Machine-learning estimates, not calculations

C15 LuIr2(111)/orthorhombic W2C(010) interface | ML-predicted r²SCAN+rVV10 | interface separation energy: 4.9 J/m2
D03 Fe3Al(100)/α-NdB3O6(10-1) interface | ML-predicted r²SCAN+rVV10 (remark: this method failed a lab check: work of separation) | interface separation energy: 1.09 J/m2
cubic Ba3SnO(100)/orthorhombic Ir2Si(100) interface | ML-predicted r²SCAN+rVV10 | interface separation energy: 2.63 J/m2
orthorhombic Nb2C(100)/tetragonal CuAu(110) interface | ML-predicted r²SCAN+rVV10 | interface separation energy: 3.07 J/m2